Estimates, from a fitted model

Columns: ML-estimated θ_D [kelvin]; ML-estimated bulk modulus B [GPa]; ML-estimated volume per atom [Å³]
intermetallic NbTaZrV, 228 138 18.35
Pt0.1Ir0.9, 364 337 14.22
DyNi4B, 414 163 12.41
Rb<sub>2</sub>Ca<sub>6</sub>MnRu<sub>4</sub>Se<sub>16</sub>, 185 38.6 25.5
intermetallic ZrPt<sub>2</sub>, 248 199 17.01
NiSbTe, 256 86 20.9
intermetallic LaAlCu<sub>4</sub>, 298 92 16.34
manganese magnesium ruthenium silicide Mn<sub>1.84</sub>Mg<sub>0.16</sub>RuSi, 449 179 12.76